InAs/In0.8125Ga0.1875As0.8125P0.1875 on InP(110) / ML-HSE06+SOC (remark: this method failed a lab check) / electron barrier from the first layer into the second: 0.09 eV
a-Ge60Se31Te9 / ML-HSE (remark: a learned potential made the glass) / estimated gap without tail states: 1.50 eV
rhombohedral KDyRh3F13 [R-3c], F vacancy defect / ML-r2SCAN with HSE06 band edges (remark: further charges may be stable; 4f levels left out) / transition level above valence band (0/-1): 3.03 eV
orthorhombic Sr2MgSi [Amm2], (001) face / an ML model of the study of adsorption in HSE06+D4 (starting from r2SCAN's structures) / adsorption energy of H by HSE06+D4: -0.70 eV
tetragonal CuZn2AlS4 [I-42m], S vacancy defect / ML-HSE (remark: further charges may be stable) / transition level above valence band (0/-1): 2.45 eV
monoclinic Ca6Y9Mg5Ga2Co2 [C2/c] / ML-r²SCAN / shear modulus: 20.7 GPa
tetragonal Pt4SeS3 [P-4m2] / ML-r²SCAN / mean lattice thermal conductivity with one isotope of each element at 300 K by the Boltzmann equation in r2SCAN: 47 W/(m K)
a-Sc0.6Ge0.4O0.85N0.57 / ML-HSE (remark: a learned potential made the glass) / estimated gap with tail states: 3.74 eV
monoclinic SrScRhS4 [P21/c], at 300 K / ML-r2SCAN+rVV10 / isotopically pure lattice thermal conductivity: 3.6 W/(m K)
monoclinic SiGe(PO4)2 [C2/m] / ML-r²SCAN (remark: without LO-TO splitting) / highest zone-center phonon frequency: 1224 cm-1
monoclinic GaAl3N4 [Cm], C on the N site, in the growth that favours it most / ML-r2SCAN with HSE06 band edges (remark: further charges may be stable) / formation energy with Fermi level in mid gap: 2.43 eV
cubic KCl(100)/tetragonal CuGaTe2(110) interface / ML-r2SCAN+rVV10 (remark: this method failed a lab check) / work of separation: 0.18 J/m²
Nb6C5 contact on CdS(000-1) / ML-r²SCAN / interface energy: 0.14 J/m²
cubic In4SbTe3 [Pm-3m], (110) face / ML-r2SCAN+rVV10 / work function: 4.45 eV
amorphous C72H14Si14 at 2.812 g/cm³ / ML-r2SCAN+rVV10 (remark: a learned potential made the glass) / Young's modulus: 357 GPa
tetragonal TaO2(100) on hexagonal InN(10-10), lattice match 2 / ML-r2SCAN+rVV10 with HSE06 band edges (remark: this method failed a lab check) / electron barrier: -0.84 eV